Values estimated by a neural network for real and hypothetical materials (not calculations)

With ML-r²SCAN, we obtain for a crystalline Ti3Ta electrode on a-Al2O3, with 7 interfacial O atoms per nm² (remark: a learned potential made the glass; this method failed a lab check) an effective gate work function φm,eff of 3.76 eV.

Calculations on the (110) Ho3Cu3Sb4 surface (space group I-43d) with ML-r²SCAN (remark: 4f levels left out) yield an ionization potential (IP) of 4.50 eV.

Calculations on the (01-12) AlSiPo surface (space group R-3m) (from the bulk band edges) with ML-HSE yield an ionization potential (IP) of 4.86 eV.

Calculations on a film of I-42d CaGeN2(001) on C2/c Bi2Se3O10(11-1) with ML-r2SCAN+rVV10 with HSE06 band edges yield a band offset VBM(CaGeN2) − VBM(Bi2Se3O10) of 2.02 eV.

Calculations on Ni3Mo5As2O20 (space group P21/m) (T = 300 K) with ML-r2SCAN+U yield an isotopically pure lattice thermal conductivity of 2.73 W/m-K.

Calculations on C8H18O4S4 (space group C2/c) with ML-r2SCAN+rVV10 yield an estimated VBM–CBM gap of 4.32 eV.

With ML-r²SCAN, we obtain for a dilute Sb solute in Ta (space group Im-3m) a solution enthalpy referenced to the pure solute element of -0.46 eV.

With ML-DD-RSH-CAM with spin-orbit coupling, we obtain for Cs2LiAsO4 (space group Cmc21) an estimated VBM–CBM gap of 8.28 eV.